Estimates from a network trained on simulations for known or invented materials (not calculations).

Calculations on amorphous 44.4ZnO–27.5SiO2–22.2GeO2–5.8In2O3 (mol%) with ML-r2SCAN+rVV10 (remark: a learned potential made the glass) yield a Young's modulus of 79 GPa. Calculations on amorphous 60In2O3–40SnO2 (mol%) with ML-r2SCAN+rVV10 (remark: a learned potential made the glass) yield a Young's modulus of 112 GPa. Calculations on amorphous Si4Se72S24 with ML-r2SCAN+rVV10 (remark: a learned potential made the glass) yield a Young's modulus of 10.7 GPa. Calculations on amorphous 96Ta2O5–4K2O (mol%) with ML-r2SCAN+rVV10 (remark: a learned potential made the glass) yield a Young's modulus of 88 GPa. Calculations on amorphous Ge42Sb9Se28Te21 with ML-r2SCAN+rVV10 (remark: a learned potential made the glass) yield a Young's modulus of 28.6 GPa. Calculations on amorphous Sn43In29Ga19Sc9 oxide with ML-r2SCAN+rVV10 (remark: a learned potential made the glass) yield a Young's modulus of 122 GPa. Calculations on amorphous O46H54 (ρ = 2.340 g/cm³) with ML-r2SCAN+rVV10 (remark: a learned potential made the glass) yield a Young's modulus of 136 GPa. With ML-r2SCAN+rVV10, we obtain for amorphous In66Ga22Zn7Si5 oxide (remark: a learned potential made the glass) a Young's modulus of 106 GPa. With ML-r2SCAN+rVV10, we obtain for amorphous 54.1ZrO2–18.9Ta2O5–20.1HfO2–6.9Lu2O3 (mol%) (remark: a learned potential made the glass) a Young's modulus of 123 GPa. With ML-r2SCAN+rVV10, we obtain for amorphous Al74Zr26 oxide (remark: a learned potential made the glass) a Young's modulus of 151 GPa. Calculations on amorphous Co68Hf13Nb13Ta6 with ML-r2SCAN (remark: a learned potential made the glass; the modulus is about 15% above a fully relaxed glass's) yield a Young's modulus of 145 GPa. Calculations on amorphous Ge18P3Se79 with ML-r2SCAN+rVV10 (remark: a learned potential made the glass) yield a Young's modulus of 12.8 GPa. Calculations on amorphous 62.3Al2O3–13.2In2O3–24.6WO3 (mol%) with ML-r2SCAN+rVV10 (remark: a learned potential made the glass) yield a Young's modulus of 123 GPa. Calculations on amorphous B27N39C14H20 (ρ = 2.604 g/cm³) with ML-r2SCAN+rVV10 (remark: a learned potential made the glass) yield a Young's modulus of 319 GPa. With ML-r2SCAN+rVV10, we obtain for amorphous Si72Al14Se14 (remark: a learned potential made the glass) a Young's modulus of 87 GPa. Calculations on amorphous Ge15As13Al72 with ML-r2SCAN+rVV10 (remark: a learned potential made the glass) yield a Young's modulus of 81 GPa. Calculations on amorphous Zr58Ti42 with ML-r2SCAN (remark: a learned potential made the glass; the modulus is about 15% above a fully relaxed glass's) yield a Young's modulus of 69 GPa. With ML-r2SCAN, we obtain for amorphous Fe84P12Si4 (remark: a learned potential made the glass; the modulus is about 15% above a fully relaxed glass's) a Young's modulus of 147 GPa. Calculations on amorphous Ti65Co29P6 with ML-r2SCAN (remark: a learned potential made the glass; the modulus is about 15% above a fully relaxed glass's) yield a Young's modulus of 116 GPa. With ML-r2SCAN+rVV10, we obtain for amorphous Si0.95La0.05O0.237N1.158 (remark: a learned potential made the glass) a Young's modulus of 216 GPa. With ML-r2SCAN+rVV10, we obtain for amorphous La87Al8Mg5 oxide (remark: a learned potential made the glass) a Young's modulus of 80 GPa. With ML-r2SCAN+rVV10, we obtain for amorphous 75.8SiO2–13B2O3–11.2Na2O (mol%) (remark: a learned potential made the glass) a Young's modulus of 48.1 GPa. With ML-r2SCAN+rVV10, we obtain for amorphous Al46Hf32Zr22 oxide (remark: a learned potential made the glass) a Young's modulus of 149 GPa. Calculations on amorphous 43.4La2O3–45.6BaO–3.7B2O3–7.4SiO2 (mol%) with ML-r2SCAN+rVV10 (remark: a learned potential made the glass) yield a Young's modulus of 57 GPa. Calculations on amorphous 63SnO2–26.5ZnO–10.5Ta2O5 (mol%) with ML-r2SCAN+rVV10 (remark: a learned potential made the glass) yield a Young's modulus of 116 GPa. Calculations on amorphous Ge41Sb16S43 with ML-r2SCAN+rVV10 (remark: a learned potential made the glass) yield a Young's modulus of 35.1 GPa. With ML-r2SCAN+rVV10, we obtain for amorphous Se63Te37 (remark: a learned potential made the glass) a Young's modulus of 15.5 GPa. Calculations on amorphous As55Ga24Si4Se17 with ML-r2SCAN+rVV10 (remark: a learned potential made the glass) yield a Young's modulus of 43.6 GPa. Calculations on amorphous Zr54La21Al20B5 oxynitride with 21% N with ML-r2SCAN+rVV10 (remark: a learned potential made the glass) yield a Young's modulus of 119 GPa. Calculations on amorphous As7Ge3Se66Te24 with ML-r2SCAN+rVV10 (remark: a learned potential made the glass) yield a Young's modulus of 14.7 GPa. Calculations on amorphous Mg80Ni20 oxide with ML-r2SCAN+rVV10 (remark: a learned potential made the glass) yield a Young's modulus of 122 GPa. Calculations on amorphous 35.3Ga2O3–49.6ZnO–15In2O3 (mol%) with ML-r2SCAN+rVV10 (remark: a learned potential made the glass) yield a Young's modulus of 103 GPa.